Approximate values from a learned model (not first-principles results):

ML-r2SCAN+rVV10 run on SeO2(100) (P42/mbc)/YTaO4(001) (P2/c) (remark: this method failed a lab check) finished: W_sep = 0.64 J/m2
ML-r²SCAN run on CaPb electrode on HfO2 (remark: a learned potential made the glass; this method failed a lab check) finished: effective work function (EWF) = 3.29 eV
ML-r²SCAN run on Hf-Au-Ga compound Hf2AuGa3 (space group Cm, No. 8) finished: estimated bandgap = 0.00 eV
ML-r2SCAN+rVV10 run on amorphous tantalum boron titanium oxynitride (Ta0.94B0.03Ti0.03O0.648N1.204) (remark: a learned potential made the glass) finished: E_form = -1.89 eV/atom
ML-HSE06+SOC run on Si0.65625Ge0.34375/In0.25Ga0.75As0.625P0.375 on Ge(001) (remark: this method failed a lab check) finished: valence band lineup (Si0.65625Ge0.34375 measured from In0.25Ga0.75As0.625P0.375) = 0.22 eV
ML-DD-RSH-CAM run on Pt15OsSe16 (space group Fmm2), Pt vacancy (remark: further charges may be stable) finished: transition level ε(1+/0) measured from the VBM = 0.31 eV
ML-r²SCAN run on CuAsSe2 (space group Pna21), (010) surface finished: E_surf = 0.17 J/m2
ML-r2SCAN with HSE06's shift run on amorphous Ni73Al27 oxynitride with 19% N (remark: a learned potential made the glass; this method failed a lab check) finished: estimated Tauc band gap = 3.53 eV